Machine-learning estimates, not calculations

| Crystal | Method | Remark | Result |
|---|---|---|---|
| Pm-3m VIr3(100)/Pm-3m Cu3Au(111) | ML-estimated r²SCAN+rVV10 | - | separation work 4.3 J/m2 |
| P4_12_12 Ti5Si4(100)/Immm V3B4(112) | ML-estimated r²SCAN+rVV10 | - | separation work 4.1 J/m2 |
| P6_3/mmc Zr(10-10)/F-43m ZnS(100) | ML-estimated r²SCAN+rVV10 | this method failed a lab check: work of separation | separation work 2.8 J/m2 |
| Pm-3m Fe4N(100) on Pnma Ir3Si4(100) | ML-estimated r²SCAN+rVV10 | - | separation work 4.2 J/m2 |
| P6_3/mmc Ti2AlC(0001)/C2/c CaAl4O7(100) | ML-estimated r²SCAN+rVV10 | this method failed a lab check: work of separation | separation work 2.3 J/m2 |
| Fm-3m Ni(100)/P-3m1 CaMg2N2(10-11) | ML-estimated r²SCAN+rVV10 | this method failed a lab check: work of separation | separation work 1.2 J/m2 |
| α-cristobalite-type SiO2(101)–Na(110) interface | ML-estimated r²SCAN+rVV10 | this method failed a lab check: a work of adhesion's change between two substrates | ideal work of separation (W_sep) 0.3 J/m2 |
| Fm-3m Co2FeAl(110)/P6/mmm ScB2(10-11) | ML-estimated r²SCAN+rVV10 | - | separation work 3.6 J/m2 |
| Fm-3m Pd(111) on Pnma IrGe(001) | ML-estimated r²SCAN+rVV10 | - | separation work 3.4 J/m2 |
| Im-3m Nb(110)/Pm-3m YPt3(110) | ML-estimated r²SCAN+rVV10 | - | separation work 5.1 J/m2 |
| Fm-3m Rh(100)/I-42d SiO2(001) | ML-estimated r²SCAN+rVV10 | this method failed a lab check: work of separation | separation work 2 J/m2 |
| Fd-3m SrPd2(110)/F-43m CdSe(110) | ML-estimated r²SCAN+rVV10 | this method failed a lab check: work of separation | separation work 1.5 J/m2 |
| I4/mcm Fe2B(211)/P2_1/m TaS3(10-2) | ML-estimated r²SCAN+rVV10 | - | separation work 1.6 J/m2 |
| I4/mcm Ta2B(001)/Fm-3m KH(110) | ML-estimated r²SCAN+rVV10 | this method failed a lab check: work of separation | separation work 1 J/m2 |
| Fm-3m Ag(110)/Pnma Nb2C(011) | ML-estimated r²SCAN+rVV10 | - | separation work 2.4 J/m2 |
| P-62m TaN(10-11)/Pm-3m HoTl(110) | ML-estimated r²SCAN+rVV10 | - | separation work 2.6 J/m2 |
| LiF(001)–Ta(110) interface | ML-estimated r²SCAN+rVV10 | this method failed a lab check: a work of adhesion's change between two substrates | ideal work of separation (W_sep) 0.4 J/m2 |
| Pm-3m BaSnO3(100)/Pm-3m CsPbF3(100) | ML-estimated r²SCAN+rVV10 | - | separation work 1.3 J/m2 |
| C2/m HgCdO2(100)/Fm-3m PbTe(111) | ML-estimated r²SCAN+rVV10 | - | separation work 0.5 J/m2 |
| I4_1md NbP(101)/Pnnm OsSb2(010) | ML-estimated r²SCAN+rVV10 | this method failed a lab check: work of separation | separation work 2.9 J/m2 |
| F-43m NiMnSb(111)/P6_222 TaGe2(10-11) | ML-estimated r²SCAN+rVV10 | - | separation work 3 J/m2 |
| Pm-3m NbO(110)/P3_221 SiO2(01-11) | ML-estimated r²SCAN+rVV10 | this method failed a lab check: work of separation | separation work 1.8 J/m2 |
| Pm-3m TmIn3(100)/Cmcm NbB(001) | ML-estimated r²SCAN+rVV10 | - | separation work 3 J/m2 |
| I4/mcm Mo5Ge3(100) on Pnma TiSi(110) | ML-estimated r²SCAN+rVV10 | - | separation work 2.6 J/m2 |